Surrogate-model predictions

surrogate r2SCAN gives Mn migration by the interstitial mechanism in YOF (space group R-3m) (rhombohedral, charge +2) a kinetic barrier to long-range diffusion of 2.07 eV.
ML-predicted r2SCAN predicts that Mn on the Si site paired with a Si vacancy in fluorite-type NiSi2 has a long-range migration barrier of 1.8 eV.
estimated HSE06 predicts that S substituting for Ge next to a Cr atom at an interstitial site in α-Ge (remark: shallow levels aren't counted) has a ε(+2/+1) − E_V of 0.13 eV.
ML-estimated HSE06 gives a B atom occupying a Sn site paired with In in place of one Sn atom in rutile SnO2 (space group P42/mnm) (remark: shallow levels aren't counted) a transition level for -1/-2 relative to the VBM of 1.49 eV.
ML-HSE06 predicts that the Be-on-Al substitution paired with a single N atom replacing O at nearest-neighbour distance in α-Al2O3 (remark: shallow levels aren't counted) has a ε(-1/-2) − E_V of 3.9 eV.
estimated HSE06 predicts that the nearest-neighbour configuration of the Mg_Hf substitutional defect and Lu substituting for Hf in HfO2 (space group Pca21) has a binding energy (positive if they attract) (between neutral defects) of 1.04 eV.
ML-r2SCAN predicts that mobile interstitial As carrying total charge +3 in ZnS (zinc-blende) has a migration enthalpy of 1.18 eV.
estimated HSE06 predicts that interstitially diffusing Ge in charge state +2 in monoclinic ZrO2 has a hopping barrier for long-range diffusion of 2.82 eV.
estimated r2SCAN predicts that Bi_int carrying total charge +3 in In0.5Ga0.5As, with In and Ga in alternate (001) planes (the real alloy is mostly random) has a migration energy of 1.2 eV.
ML-estimated HSE06 predicts that B on Zn's site next to Cu on Zn's site in zincite (ZnO) has a binding energy (Fermi level at the valence band's top) of 0.03 eV.
surrogate r2SCAN predicts that interstitial Se diffusion in LiTaO3 (space group R3c) (rhombohedral, charge -2) has a migration enthalpy of 1.14 eV.
estimated HSE06 predicts that Ti on Si's site next to W on Hf's site in hafnon, HfSiO4 has a binding energy (positive if they attract) (Ti_Si(-1) + W_Hf(-3) → Ti_Si–W_Hf(-4)) of -0.17 eV.
estimated HSE06 predicts that a vanadium interstitial adjacent to palladium at a substitutional site in Si (remark: shallow levels aren't counted) has a transition level below conduction band (0/-1) of 0.21 eV.
ML-HSE06 gives substitutional sodium on the aluminum sublattice paired with zinc at an aluminum site in 2H-AlN a binding energy (Fermi level at mid-gap) of -1.09 eV.
ML-predicted HSE06 predicts that a copper atom at an interstitial site beside substitutional nitrogen on the sulfur sublattice in bulk 2H-WS2 has a binding energy with pair and constituents neutral of 2.28 eV.
ML-predicted HSE06 gives the Re_Si-V_O pair in α-quartz SiO2 a binding energy (positive if they attract) (Re_Si(-1) + v_O(-1) → Re_Si–v_O(-2)) of 1.73 eV.
ML-estimated HSE06 predicts that Fe at a site normally held by Ga next to substitutional Ni on the Ga site in zinc-blende GaSb has a binding energy of the pair in charge state 0 of 0.01 eV.
surrogate HSE06 predicts that Mg occupying one Ga site next to the F interstitial in zinc-blende GaAs (remark: shallow levels aren't counted) has a ε(0/-2) referenced to the valence band edge of 0.57 eV.
estimated HSE06 gives Cl on S's site next to interstitial Cl in bulk 2H-MoS2 (remark: shallow levels aren't counted) a transition level for +1/0 relative to the VBM of 0.52 eV.
ML-HSE06 gives W replacing a Zn atom paired with the Zn vacancy in zinc-blende ZnSe (space group F-43m) a binding energy (Fermi level at mid-gap) of 1.48 eV.
ML-predicted HSE06 predicts that a nearest-neighbor pair of a Cr atom at an interstitial site and an As vacancy in cubic BAs (space group F-43m) has a binding energy (positive if they attract) (v_As(-1) + Cr_i(+1) → v_As–Cr_i(0)) of 2.86 eV.
estimated HSE06 predicts that the C_Mg-Zr_Mg complex in rock-salt MgO has an energy gain upon C_Mg(-3) + Zr_Mg(0) → C_Mg–Zr_Mg(-3) of 3.2 eV.
ML-estimated HSE06 gives an interstitial C atom and a single Ca atom replacing C side by side in 4H-SiC (remark: shallow levels aren't counted) a ε(0/-1) above the valence band maximum of 2.52 eV.
estimated HSE06 predicts that Si_int with charge 0 in Ga2O3 (β-phase) has a migration energy of 0.55 eV.
ML-estimated HSE06 predicts that Sn on Si's site next to interstitial Na in zinc-blende SiGe (space group F-43m) (an ordered alloy) has an energy gain upon Sn_Si(0) + Na_i(+1) → Sn_Si–Na_i(+1) of 0.1 eV.
ML-predicted HSE06 predicts that substitutional Ga on the P site as a nearest neighbour of the Ga-on-P substitution in zinc-blende InP (remark: shallow levels aren't counted) has a thermodynamic 0/-1 level above the valence band of 0.95 eV.
ML-predicted r2SCAN predicts that the +1 state of interstitially diffusing N in zinc-blende AlAs has a migration barrier of 1.61 eV.
ML-HSE06 predicts that a nearest-neighbor pair of germanium on the gallium site and silver substituting for gallium in wurtzite GaN (space group P63mc) has a binding energy when E_F lies at the valence band's top of 0.02 eV.
surrogate HSE06 gives substitutional Mn on the Ca sublattice paired with the Ca vacancy in fluorite CaF2 an energy gain upon Mn_Ca(+2) + v_Ca(0) → Mn_Ca–v_Ca(+2) of 0.54 eV.
surrogate HSE06 gives an extra O atom between lattice sites with an extra C atom between lattice sites as its nearest neighbour in cubic Y2O3 a reaction energy gain for C_i(+2) + O_i(-2) → C_i–O_i(0) of 2.26 eV.
estimated HSE06 gives the nearest-neighbour configuration of P on the Zr sublattice and the W-on-Hf substitution in HfZrO4 (space group Pc) (an ordered alloy) (remark: shallow levels aren't counted) a ε(-4/-5) − E_V of 5.25 eV.
ML-estimated HSE06 predicts that the Na-on-Be substitution immediately neighbouring a single C atom replacing O in wurtzite BeO (space group P63mc) (remark: shallow levels aren't counted) has a ε(+3/+2) referenced to the valence band edge of 1.77 eV.